formula  space group  case  theory  remark  result
Al1 Ca5 K1 N4 Re1  Pmmm  -  ML-HSE06 hybrid DFT  -  predicted band gap 0.00 eV
hexagonal PtSb(10-11)/cubic SnTe(111) stack  -  -  ML-r2SCAN+rVV10 with HSE06 band edges  this method failed a lab check  electron barrier 0.38 eV
Y5Sn3 contact to GaN(0001)  -  -  ML-r2SCAN meta-GGA  -  interface energy 0.58 J/m²
As2 Ca2 Cd2 O1  P6_3/mmc  neutral calcium vacancy defect (VCa), at the Ca-rich extreme  ML-r2SCAN meta-GGA  -  formation energy 4.85 eV
F4 In1 Tl1  C2/c  indium vacancy defect (VIn)  ML-r2SCAN with HSE06 band edges  further charges may be stable  transition level above valence band (0/-1) 1.31 eV
Ba2 O9 P2 Se1  P-1  -  ML-HSE06 hybrid DFT  -  electronic permittivity 2.80
amorphous Cu55Zr45 oxide  -  -  ML-r2SCAN with HSE06's shift  a learned potential made the glass; this method failed a lab check  predicted Tauc gap 3.95 eV
ZnP4  P41212  C on P's site, in the growth that favours it most  ML-r2SCAN with HSE06 band edges  further charges may be stable  formation energy with Fermi level in mid gap 1.70 eV
Ag3 Ba1 Pd2  P6/mmm  (10-11) face  ML-r2SCAN meta-GGA  -  surface energy 0.96 J/m2
Au1 Br2 F1 Fr1  I4/mmm  -  ML-r2SCAN+rVV10  -  hole mass 0.177 m_e
Al1 O8 Pt2 Ta1  P2/c  -  ML-r2SCAN+U  -  formation energy -1.95 eV/atom
interface of In0.75Al0.25As0.75P0.25 with SiGe (84.375% Ge), pseudomorphic on Si0.875Ge0.125(110)  -  -  ML-HSE06 with spin–orbit coupling  this method failed a lab check  hole barrier from the first layer into the second -0.36 eV